Machine-learning estimates (not calculations)

ML-r2SCAN run on monoclinic CuAl3O5 in #12 finished: transverse sound speed = 4.74 km/s